In what follows, the ML-estimated band gap energy of YInSe3 is taken as 1.88 electron volts.